# Approximate values from a learned model for known or invented materials

When CdBiO2Br (Amm2) is calculated with ML-r2SCAN shifted to the HSE06 gap, the n_∞ is 2.2.

When Zn2SnGeP4 (I-4) is calculated with ML-r2SCAN meta-GGA, the hole DOS effective mass is 0.9 m0.

We ran ML-r2SCAN meta-GGA on Al2AgV (P4/mmm) and found that its elastic constant C11 is 190 GPa.

We ran ML-r2SCAN+U on V4Ag11O16 (P1) and found that its elastic constant C11 is 88 GPa.

We ran ML-r2SCAN shifted to the HSE06 gap + SOC on Pa2CaBa3O9 (P-3m1) and found that its predicted energy difference ΔE (absorption onset minus band gap) is 0.52 eV.

When AlInSb6S12 (P21/m) is calculated with ML-r2SCAN+rVV10, the elastic constant C44 is 15 GPa.

When Bi3CrLu2O6 (P4/m) is calculated with ML-r2SCAN+U, the largest spin magnetic moment in an atom-centered sphere is 2.6 Bohr magnetons.

When Fm-3m LaSe(100) on P63/mmc Cr2AlC(0001) is calculated with ML-r2SCAN+rVV10, the work function difference (LaSe minus Cr2AlC) is -2.5 eV.

We ran ML-r2SCAN meta-GGA on GaPt2Zr2Sb (I-42d) (for T = 300 K) and found that its upper cut-off frequency enclosing 50% of the integrated spectral thermal conductivity κ(ω) is 55 1/cm.

When TlAcS3 (Pnma) is calculated with ML-DD-r2SCANH with spin-orbit coupling, the lowest direct band-to-band transition energy minus band gap in DD-r2SCANH is 0.04 eV.

When NaNbSb2O8 (P-3m1) is calculated with ML-r2SCAN meta-GGA, the cohesive energy including spin-orbit coupling is 4.9 eV per atom.

When Pd6Ir3ScZr2 (C2) is calculated with ML-r2SCAN meta-GGA, the minimum plasma frequency is 2.9 eV.

We ran ML-r2SCAN meta-GGA on MoTi15Se32 (R-3m) and found that its maximum local magnetic moment is 1.4 Bohr magnetons.

When K5Cs3H8 (R-3m) is calculated with ML-r2SCAN+rVV10, the conduction-band effective mass along c is 0.5 m0.

When Cr4Cu8Cl12O7F2 (Pm) is calculated with ML-r2SCAN+U, the lattice vibrational free energy at 298 K is 5 meV/atom.

We ran ML-r2SCAN+U shifted to the HSE06 gap on SnMoO5 (C2/m) and found that its predicted energy difference ΔE (absorption onset minus band gap) is 0.48 eV.